Estimates, from a fitted model

Each compound, then its ML-estimated band gap [eV]
Ga0.98Sb1.02Se0.15 | 0.68
GeOS | 3.98
Li2BeGeTe4 | 1.21
neodymium samarium oxide Nd1.99Sm0.01O3 (P-3m1) | 4.64
KGa0.2Sb0.8Te2 | 0.67
ZnSi0.94Sn0.06P2 | 2.11
Rb3Nb9(SO8)4 | 3.35
bismuth lutetium selenide BiLuSe3 | 0.64
hafnium zinc selenide HfZnSe3 | 1.41
silver lithium sulfide Ag5Li6S6 (C2/m) | 1.99
iron iridium oxide FeIr24O39 | 1.46
lanthanum potassium selenide LaKSe4 | 1.76
LiPPb3S6 | 2.11
K8Ge0.1Sn0.9Sb4 | 0.75
iron palladium fluoride Fe2PdF8 | 2.70
Sr2ZnO2Cl1.8Br0.2 | 3.69
Na2SbTe2O10 | 3.20
K3Nd3Ge7Se20 | 1.97
barium strontium silicide Ba0.35Sr0.65Si2 (Pnma) | 1.22
Ba2Sr0.5Ca0.5Al2P4 | 1.60
Cs2IrBr0.05Cl5.95 | 1.64
La4NS3Br0.8Cl2.2 (P63mc) | 3.53
mercury cadmium sulfide Hg0.4Cd0.6S | 1.62
Cu3SbSi4 | 0.77
Al0.45Zn0.77Sb0.23Te0.55 | 1.75
FeSbSe0.7S0.3 | 0.24
HfAlTl4GaSe7 | 1.56
Na0.1Cs0.9AsS2 | 2.44
Sc2Se1.2S1.8 | 1.90
MgAlSbTe | 2.18
Ca3B6H2O13 | 6.79
KTbP4O12 | 7.46